Machine-learning estimates, not calculations

1. β-Si3N4, Re_Si-K_i pair: ML-predicted HSE06 binding energy of the complex formed via Re_Si(-1) + K_i(-1) → Re_Si–K_i(-2) 1.85 eV